Values estimated by a neural network for possibly hypothetical materials (not first-principles results).

With ML-r²SCAN shifted to the HSE06 gap, we obtain for In$_2$SbO$_5$F (P2$_1$/c) a limiting efficiency of a 0.5-micrometre-thick solar cell based on the direct absorption spectrum of 1.3 %.

With ML-DFT (r2SCAN), we obtain for In$_9$Zn$_3$Al$_{10}$ (Pmmm) a solar absorptance of an opaque sample of 11.2 %.

With ML-r²SCAN+rVV10, we obtain for NbTaBaNaO$_5$N (P4mm) a frequency of the highest phonon mode of 1072 cm⁻¹.

With ML-DFT (r2SCAN), we obtain for LaHf3Sc2Si3As3 (P1) an ω$_p$,min of 1.97 eV.

Calculations on Ga$_4$Pd$_3$Ge$_2$ (P$\bar{6}$2m) with ML-DFT (r2SCAN) yield an ε″ (interband, 0.5 eV) of 78.

With ML-r²SCAN+rVV10, we obtain for AlYBa$_3$S$_6$ (R$\bar{3}$c) a constant-volume specific heat capacity at 298 K of 0.353 J g⁻¹ K⁻¹.

With ML-DFT (r2SCAN), we obtain for MgTi4Al (Cmmm) a K/G of 2.04.

Calculations on ordered YAl$_{0.5}$In$_{0.5}$Ga$_3$ (C2/m) with ML-DFT (r2SCAN) yield an ε″ (interband, 1 eV) of 55.7.

Calculations on Ta$_2$Ni$_4$O$_9$ (P$\bar{3}$c1) with ML-r²SCAN+U yield a linear pressure coefficient of E$_g$ of -1 meV/GPa.

Calculations on SrLi$_4$Br$_6$ (Cmcm) with ML-r²SCAN+rVV10 yield an energy separation ΔE to the next valence band of 0.009 eV.

Calculations on CuLiCl$_3$ (P2$_1$/c) with ML-r²SCAN+rVV10 yield an elastic stiffness C12 of 17 GPa.

Calculations on PaSr$_3$CsO$_6$ (R$\bar{3}$c) (temperature: 300 K) with ML-DFT (r2SCAN) yield a κ$_L$,c of 3.24 W/m·K.